Approximate values from a learned model for real and hypothetical materials (not simulated directly).

At the ML-r2SCAN with spin–orbit coupling level, Li5Se2Br [I4/mcm, #140] shows a band gap E_g including spin-orbit coupling (r2SCAN) of 3.49 eV.

At the ML-r2SCAN with spin–orbit coupling level, MnCdGe2Pb2Br12 [Cm, #8] shows a band gap E_g including spin-orbit coupling (r2SCAN) of 2.35 eV.

According to ML-r2SCAN with spin–orbit coupling, Cs2AgYF6 [Fm-3m, #225] has a band gap E_g including spin-orbit coupling (r2SCAN) of 3.81 eV.

At the ML-r2SCAN with spin–orbit coupling level, ZrSn(AsO4)2 [C2/m] shows a band gap E_g including spin-orbit coupling (r2SCAN) of 3.62 eV.

At the ML-r2SCAN with spin–orbit coupling level, Rb2LiGaO3 [Cmme, #67] shows a band gap E_g including spin-orbit coupling (r2SCAN) of 3.84 eV.

According to ML-r2SCAN with spin–orbit coupling, tungsten bronze Ba3TiNb4O15 has a band gap E_g including spin-orbit coupling (r2SCAN) of 2.61 eV.

At the ML-r2SCAN with spin–orbit coupling level, Sr2SeS [R-3m] shows a band gap E_g including spin-orbit coupling (r2SCAN) of 2.56 eV.

At the ML-r2SCAN with spin–orbit coupling level, Ge3TeSeS [P21/m, #11] shows a band gap E_g including spin-orbit coupling (r2SCAN) of 0.47 eV.

At the ML-r2SCAN with spin–orbit coupling level, K2LiInN2 [Ibam, #72] shows a band gap E_g including spin-orbit coupling (r2SCAN) of 1.59 eV.

At the ML-r2SCAN with spin–orbit coupling level, RbNb13Ag2PdO35 [P212121, #19] shows a band gap E_g including spin-orbit coupling (r2SCAN) of 1.32 eV.

According to ML-r2SCAN with spin–orbit coupling, Ca4Bi6Te13 [Pmmn, #59] has a band gap E_g including spin-orbit coupling (r2SCAN) of 0.13 eV.

At the ML-r2SCAN with spin–orbit coupling level, Na2Li6Ca3I12Br6 [C2, #5] shows a band gap E_g including spin-orbit coupling (r2SCAN) of 1.57 eV.

According to ML-r2SCAN with spin–orbit coupling, KHSeO4 [P212121, #19] has a band gap E_g including spin-orbit coupling (r2SCAN) of 4.75 eV.

At the ML-r2SCAN with spin–orbit coupling level, CaSi(PO4)2 [P1, #1] shows a band gap E_g including spin-orbit coupling (r2SCAN) of 6.45 eV.

At the ML-r2SCAN with spin–orbit coupling level, SnTe3O8 [Ia-3] shows a band gap E_g including spin-orbit coupling (r2SCAN) of 3.84 eV.

According to ML-r2SCAN with spin–orbit coupling, Ca3Sn2O7 [Pbcn, #60] has a band gap E_g including spin-orbit coupling (r2SCAN) of 3.50 eV.

According to ML-r2SCAN with spin–orbit coupling, Ba2TaO5 [Pnma, #62] has a band gap E_g including spin-orbit coupling (r2SCAN) of 0.59 eV.

At the ML-r2SCAN with spin–orbit coupling level, Na2CdCl4 [P3, #143] shows a band gap E_g including spin-orbit coupling (r2SCAN) of 4.38 eV.

At the ML-r2SCAN with spin–orbit coupling level, C30H38S12 [P-1, #2] shows a band gap E_g including spin-orbit coupling (r2SCAN) of 1.31 eV.

According to ML-r2SCAN with spin–orbit coupling, CsGaSe2 [C2/c, #15] has a band gap E_g including spin-orbit coupling (r2SCAN) of 2.79 eV.

According to ML-r2SCAN with spin–orbit coupling, ZnBiIO6 [P-1, #2] has a band gap E_g including spin-orbit coupling (r2SCAN) of 2.24 eV.

At the ML-r2SCAN with spin–orbit coupling level, BaCaZnSbAs [Cmc21] shows a band gap E_g including spin-orbit coupling (r2SCAN) of 0.41 eV.

According to ML-r2SCAN with spin–orbit coupling, Ge2AsC2Se3F2 [Pmn21, #31] has a band gap E_g including spin-orbit coupling (r2SCAN) of 1.16 eV.

According to ML-r2SCAN with spin–orbit coupling, SnAg2Se2S [Fmm2] has a band gap E_g including spin-orbit coupling (r2SCAN) of 0.22 eV.

According to ML-r2SCAN with spin–orbit coupling, RbBaAsS4 [Pnma, #62] has a band gap E_g including spin-orbit coupling (r2SCAN) of 1.95 eV.

At the ML-r2SCAN with spin–orbit coupling level, NiTeO4 [P2/c] shows a band gap E_g including spin-orbit coupling (r2SCAN) of 1.24 eV.

At the ML-r2SCAN with spin–orbit coupling level, CsAgSe [P63/mmc, #194] shows a band gap E_g including spin-orbit coupling (r2SCAN) of 0.71 eV.

At the ML-r2SCAN with spin–orbit coupling level, C13H16O4S [P21] shows a band gap E_g including spin-orbit coupling (r2SCAN) of 3.98 eV.

According to ML-r2SCAN with spin–orbit coupling, Li7TaSe6 [I4cm, #108] has a band gap E_g including spin-orbit coupling (r2SCAN) of 1.86 eV.

At the ML-r2SCAN with spin–orbit coupling level, KCuTiSe3 [P21/m, #11] shows a band gap E_g including spin-orbit coupling (r2SCAN) of 0.13 eV.

At the ML-r2SCAN with spin–orbit coupling level, S4H11BBrF4N [P21/m] shows a band gap E_g including spin-orbit coupling (r2SCAN) of 4.10 eV.

At the ML-r2SCAN with spin–orbit coupling level, Mg3Zn3PdO8 [R-3m, #166] shows a band gap E_g including spin-orbit coupling (r2SCAN) of 1.93 eV.